# ML estimates for possibly hypothetical materials

[ML-DFT (r2SCAN)] Sr2Al3 (Fdd2): ε2^inter(3 eV) = 9.0
[ML-DFT (r2SCAN)] tetragonal CoScSi (#139): spin polarization at EF = 4 %